GaNbO4 (space group P2/c) by ML-DFT (r2SCAN) → frequency of the highest phonon mode 851 cm⁻¹
BaB4S7 (space group Pmn21) by ML-DFT (r2SCAN) → frequency of the highest phonon mode 774 cm⁻¹
RbYCdTe3 (space group Cmcm) by ML-r²SCAN+rVV10 → frequency of the highest phonon mode 188 cm⁻¹
Ba3GdRu2O9 (space group C2/c) by ML-DFT (r2SCAN) → frequency of the highest phonon mode 786 cm⁻¹
Sr5Au2O8 (space group I4/mmm) by ML-DFT (r2SCAN) → frequency of the highest phonon mode 613 cm⁻¹
Ca2Ni3O8 (space group P63mc) by ML-r²SCAN+U → frequency of the highest phonon mode 698 cm⁻¹
GdHCl (space group P-4) by ML-r²SCAN+rVV10 → frequency of the highest phonon mode 1268 cm⁻¹
TlBiAs2 (space group R-3m) by ML-r²SCAN+rVV10 → frequency of the highest phonon mode 168 cm⁻¹
HfZrSc2Pt2 (space group Pnma) by ML-DFT (r2SCAN) → frequency of the highest phonon mode 255 cm⁻¹
TmLu2O4Br (space group P4/mmm) by ML-DFT (r2SCAN) → frequency of the highest phonon mode 665 cm⁻¹
Ge3P8 (space group P21/c) by ML-r²SCAN+rVV10 → frequency of the highest phonon mode 445 cm⁻¹
La2CrTaO7 (space group Imma) by ML-DFT (r2SCAN) → frequency of the highest phonon mode 798 cm⁻¹
Pr3Lu3V2O12 (space group Pc) by ML-r²SCAN+U → frequency of the highest phonon mode 674 cm⁻¹
Sr2CuGe2O7 (space group P-421m) by ML-DFT (r2SCAN) → frequency of the highest phonon mode 860 cm⁻¹
Sm3(BO3)S3 (space group P-1) by ML-DFT (r2SCAN) → frequency of the highest phonon mode 1332 cm⁻¹
Tl2InGaO6 (space group R-3) by ML-DFT (r2SCAN) → frequency of the highest phonon mode 616 cm⁻¹